Machine-learning estimates, not calculations

- Fm-3m Mg2Si(111) on P63/mmc WSe2(0001): ML-r2SCAN+rVV10 work of separation W$_{sep}$ 0.48 J/m²